Surrogate-model predictions for known or invented materials (not simulated directly)

Calculations on Ir₂Cu₁₂V₉Al₂Ba (P4/nmm) with ML-r2SCAN yield a states at the Fermi level of 0.55 per eV per atom.
Calculations on Fe₁₉Pr₅Ge₁₅N (Fmmm) with ML-r2SCAN yield an absorption of a small sphere in water (700 to 1350 nm) of 5.1 μm²/μm³.